Output of a DFT surrogate for real and hypothetical materials.

Calculations on a platinum (111)/sodium chloride (110) stack with ML-r2SCAN+rVV10 with HSE06 band edges yield an n-type Schottky barrier of 3.46 eV.
Calculations on a CuZn (110)/magnesium aluminate (001) stack with ML-r2SCAN+rVV10 with HSE06 band edges yield an n-type Schottky barrier of 3.49 eV.
Calculations on a niobium (110)/tungsten trioxide (001) stack with ML-r2SCAN+rVV10 with HSE06 band edges yield an n-type Schottky barrier of 0.00 eV.
Calculations on a silver (001)/4H-type silicon carbide (11−20) stack with ML-r2SCAN+rVV10 with HSE06 band edges yield an n-type Schottky barrier of 1.52 eV.